Output of a DFT surrogate for materials that may not exist

## Sc7V8TcO32 [No. 5]
ML-HSE06 results
predicted band gap: 2.01 eV

## KSi3As3 [No. 55]
ML-HSE06 results
predicted band gap: 1.78 eV

## Li3Pa3Cu2PtCl24 [C2/m]
ML-HSE06 results
predicted band gap: 2.17 eV

## Cs2AuBr5 [No. 123]
ML-HSE06 results
predicted band gap: 1.03 eV

## hafnium germanate [No. 47]
ML-HSE06 results
predicted band gap: 3.75 eV

## Hf15MgTi2O35 [No. 166]
ML-HSE06 results
predicted band gap: 4.34 eV

## Na2PdTeO6 [No. 164]
ML-HSE06 results
predicted band gap: 3.64 eV

## RhSCl [No. 216]
ML-GW (G₀W₀@HSE06) results
predicted band gap: 2.38 eV